AgNbO3/LaScO3 (substrate: BaTiO3(001)) | an ML model of a dielectric-dependent hybrid+SOC (remark: this method failed a lab check) | ΔEc (LaScO3 relative to AgNbO3) 3.1 eV
Sn20H14N6PdS4 [P-1] | ML-HSE06 hybrid DFT | estimated VBM–CBM gap 0.9 eV
Ga1 La2 O4 Sb1 Te2 [P4/nbm, No. 125] | ML-r2SCAN meta-GGA | electron effective mass 0.3 m_e
Ba2Zn4InCr3 [P-4m2] | ML-r2SCAN meta-GGA | compression modulus 49 GPa
Co1 F2 O2 P1 [C2/c, No. 15] | ML-r²SCAN+rVV10 | estimated VBM–CBM gap 1.7 eV
Cs1 O4 Pa1 S4 V2 [R3, No. 146] | ML-r2SCAN meta-GGA | hole mass 3.0 m_e
YIr/InAlAs2 (001) interface | ML-r2SCAN meta-GGA | γ_int -0.3 J/m^2
Lu1 O6 Sc3 [I2_12_12_1, No. 24], Lu–Sc exchange defect, charge: 0 | ML-r2SCAN meta-GGA | formation energy of a close antisite pair 0.0 eV
Ba9 O6 S1 Se2 [R3, No. 146], S vacancy | ML-r²SCAN with HSE06 band edges (remark: further charges may be stable) | (+1/0) CTL above the VBM 2.9 eV
melt-quenched amorphous (HfO2)0.513(SrO)0.338(ZrO2)0.123(Al2O3)0.026 | ML-r²SCAN+rVV10 (remark: a learned potential made the glass) | Young's modulus E 100 GPa
1L-ZrSe3/Tl (0001) interface | ML-r²SCAN+rVV10 | work per unit area to rigidly separate the interface 0.9 J/m^2
Ta3Ti gate electrode on amorphous HfO2 | ML-r2SCAN meta-GGA (remark: a learned potential made the glass; this method failed a lab check) | EWF 3.7 eV
Ga2 Ni4 Sr1 [I4/mcm, No. 140] | ML-r2SCAN meta-GGA | unscreened plasma frequency 3.6 eV
Na2 P1 S2 Se1 [C2/m, No. 12] | ML-r2SCAN meta-GGA | electron effective mass 0.7 m_e
O2 P2 S6 Sr3 [P-3m1, No. 164] | ML-r2SCAN meta-GGA | ε_elec from r2SCAN 3.9
PbZrxHf1−xO3 (x = 0.25)/KTaO3 (substrate: LaInO3(001)) | an ML model of a dielectric-dependent hybrid+SOC (remark: this method failed a lab check) | ΔEc (KTaO3 relative to PbZr0.25Hf0.75O3) -0.7 eV
amorphous Sn0.8Y0.2O1.63N0.18 on GaN | ML-r²SCAN with hybrid band edges (remark: a learned potential made the glass; this method failed a lab check) | ΔEc (Sn0.8Y0.2O1.63N0.18 relative to GaN) -0.8 eV
S3 Se1 Si4 [P-1, No. 2], I atom occupying a Se lattice site | ML-r²SCAN+rVV10 with HSE06 band edges (remark: further charges may be stable) | (+1/0) CTL above the VBM 0.8 eV
As1 La2 Se4 Y3 [Immm, No. 71], (123) facet | ML-r²SCAN+rVV10 | work function Φ 2.6 eV
CaxPb1−xSnO3 (x = 0.5)/SrSnO3 (substrate: BaTiO3(001)) | an ML model of a dielectric-dependent hybrid+SOC (remark: this method failed a lab check) | ΔEv (Ca0.5Pb0.5SnO3 relative to SrSnO3) 1.4 eV
Tl2Cu2NpS4 [C2/m], (131) surface, from the bulk band edges | ML-r2SCAN meta-GGA | ionization potential 4.6 eV
Br3 Nb1 S1 [P-42_1m, No. 113] | ML-HSE06 hybrid DFT | ΔHf -1.0 eV per atom
1L-α-In2Se3 (octahedral In down)/Zr (0001) interface | ML-r²SCAN+rVV10 | work per unit area to rigidly separate the interface 6.3 J/m^2
Pm-3m SrTl(110) on Pnma GeSe(100) | ML-r²SCAN+rVV10 with HSE06 band edges (remark: this method failed a lab check) | electron barrier height 0.4 eV
AcAgOTe [P4/nmm], (100) surface | ML-r2SCAN meta-GGA | ionization potential 3.9 eV
Br1 Cd2 I1 O4 Sb2 [Pm, No. 6] | ML-r²SCAN+rVV10 | compression modulus 39 GPa
amorphous La57Cu37Zr6 oxide | ML-r2SCAN meta-GGA (remark: a learned potential made the glass) | static relative permittivity 22
C1 O12 Sr2 Y4 Zr1 [P2_1/m, No. 11], Sr diffusion via vacancies, ion charge: 2, path: the easiest | ML-HSE06 on a learned potential's paths | E_mig 1.6 eV
Er3Si5/β-Ga2O3 (-201) interface | ML-r²SCAN with HSE06 band edges (remark: this method failed a lab check; 4f levels left out) | electron barrier height -0.3 eV
KSnTe2 [I4/mcm], (101) surface | ML-r2SCAN meta-GGA | E_surf 0.2 J/m^2
SrZrxSn1−xO3 (x = 0.5)/KTaO3 (substrate: PrScO3(001)) | an ML model of a dielectric-dependent hybrid+SOC (remark: this method failed a lab check) | ΔEc (KTaO3 relative to SrZr0.5Sn0.5O3) -2.6 eV
Se32 Sn15 Ti1 [R-3m, No. 166] | ML-r²SCANh | ΔHf -0.5 eV per atom